Estimated by a model fitted to DFT

Within estimated HSE06, the Cu_i-N_i complex in monoclinic HfO2 is found to have a binding energy (positive if they attract) (Fermi level at the host's own trapped hole's level) of -1.42 eV.

Interstitial C as a nearest neighbour of the V_Si defect in diamond cubic Si (Fd-3m) was studied in estimated HSE06, where its binding energy for E_F pinned at the valence band's top equals 2.93 eV.

N on O's site next to W on Ga's site in crystalline InGaZnO4, with Ga and Zn ordered in rows was studied in ML-predicted HSE06, where its neutral-state association energy equals 1.92 eV.

Within estimated HSE06, substitutional silicon on the oxygen sublattice beside magnesium at a zirconium site in monoclinic ZrO2 is found to have an association energy for Mg_Zr(0) + Si_O(+6) → Mg_Zr–Si_O(+6) of 2.53 eV.